ML-HSE06+SOC predicts that the interface of Cd0.4375Mg0.5625S0.875Te0.125 with ZnS0.6875Se0.0625Te0.25 grown on InP(001) has an estimated band gap Eg of ZnS0.6875Se0.0625Te0.25 of 1.79 eV.